Machine-learning estimates, not calculations

β-Si3N4, magnesium substituting for silicon complexed with zinc substituting for silicon by ML-predicted HSE06 hybrid DFT → E_bind (energy cost of separating the pair) for neutral defects 1.01 eV
α-quartz SiO2 (P3221), Sr on Si's site next to Zr on Si's site by surrogate HSE06 hybrid DFT → E_bind (energy cost of separating the pair) for neutral defects 1.13 eV
bixbyite In2O3, lanthanum substituting for indium complexed with zirconium substituting for indium by ML-HSE06 hybrid DFT → E_bind (energy cost of separating the pair) for Fermi level at the host's own trapped hole's level -0.11 eV
zinc-blende GaP (F-43m), Mg on Ga's site next to Y on Ga's site by ML-predicted HSE06 hybrid DFT → E_bind (energy cost of separating the pair) for Fermi energy at the valence band edge 0 eV
Al2O3 (R-3c, rhombohedral), ruthenium interstitial migration, corundum, q=+3 by ML-predicted r2SCAN meta-GGA → migration barrier 4.09 eV
α-Ge, platinum at a substitutional site complexed with titanium at a substitutional site by ML-HSE06 hybrid DFT → E_bind (energy cost of separating the pair) for (Pt_{Ge}-Ti_{Ge})^+ from Pt_{Ge}^+ + Ti_{Ge}^0 0.37 eV
diamond cubic Si, selenium at a substitutional site complexed with an interstitial chromium atom by ML-estimated HSE06 hybrid DFT (remark: shallow levels aren't counted) → (0/+) level relative to the valence band maximum 1.03 eV
wurtzite AlN (P63mc), Si on Al's site next to interstitial Fe by ML-predicted HSE06 hybrid DFT (remark: shallow levels aren't counted) → (−/+) level relative to the valence band maximum 5.02 eV
CaF2 (Fm-3m, cubic), beryllium interstitial migration, fluorite-type, q=0 by ML-predicted r2SCAN meta-GGA → migration barrier 0.85 eV
GaSb (F-43m, cubic), V_{Ga}-mediated Cu_{Ga} diffusion, zinc-blende, q=+1 by ML-r2SCAN meta-GGA → migration barrier 1.27 eV
2H-MoS2, interstitial beryllium atom complexed with an interstitial cobalt atom by ML-HSE06 hybrid DFT → E_bind (energy cost of separating the pair) for (Be_{i}-Co_{i})^0 from Be_{i}^0 + Co_{i}^0 0.43 eV
β-Ga2O3 (C2/m), N on O's site next to Sr on Ga's site by ML-estimated HSE06 hybrid DFT → E_bind (energy cost of separating the pair) for neutral defects 1.07 eV
monoclinic ZrO2, hafnium substituting for zirconium complexed with an interstitial carbon atom by ML-estimated HSE06 hybrid DFT (remark: shallow levels aren't counted) → (0/+) level relative to the valence band maximum 3.1 eV
4H-SiC, boron substituting for silicon complexed with magnesium substituting for silicon by ML-HSE06 hybrid DFT → E_bind (energy cost of separating the pair) for Fermi energy at the conduction band edge -0.86 eV
TiSi2 (Fddd), Co migration by the vacancy mechanism, C54, on Si's site, paired with a vacancy of Si by surrogate r2SCAN meta-GGA → migration barrier 1.28 eV
tetragonal SrTiO3 (I4/mcm), Hf on Sr's site next to interstitial Ni by ML-predicted HSE06 hybrid DFT → E_bind (energy cost of separating the pair) for (Hf_{Sr}-Ni_{i})^3+ from Hf_{Sr}^2+ + Ni_{i}^+ 0.18 eV
HfZrO4 (Pc), Si on Hf's site next to interstitial F, an ordered alloy by surrogate HSE06 hybrid DFT → E_bind (energy cost of separating the pair) for (Si_{Hf}-F_{i})^3- from Si_{Hf}^2- + F_{i}^- 0.29 eV
ZB GaAs, niobium substituting for gallium complexed with tin substituting for gallium by ML-estimated HSE06 hybrid DFT (remark: shallow levels aren't counted) → (2+/3+) level relative to the valence band maximum 0.11 eV
WS2 (P63/mmc), La migration by the interstitial mechanism, bulk 2H, charge +1 by estimated HSE06 hybrid DFT → migration barrier 1.56 eV
InGaZnO4 (P2/m, monoclinic), lanthanum substituting for gallium complexed with tantalum substituting for zinc, ordered mixed crystal by estimated HSE06 hybrid DFT → E_bind (energy cost of separating the pair) for neutral defects 0.19 eV
HfSiO4 (I41/amd), Al on Si's site next to In on Hf's site by surrogate HSE06 hybrid DFT (remark: shallow levels aren't counted) → (2−/−) level relative to the valence band maximum 1.23 eV
ZrSiO4 (I41/amd, tetragonal), lanthanum interstitial migration, zircon-type, q=+3 by estimated r2SCAN meta-GGA → migration barrier 1.34 eV
m-HfO2, barium substituting for hafnium complexed with manganese substituting for hafnium by surrogate HSE06 hybrid DFT → E_bind (energy cost of separating the pair) for (Ba_{Hf}-Mn_{Hf})^2+ from Ba_{Hf}^+ + Mn_{Hf}^+ 0.66 eV
wurtzite GaN (P63mc), Se on N's site next to a vacancy of N by ML-estimated HSE06 hybrid DFT → E_bind (energy cost of separating the pair) for neutral defects 1.23 eV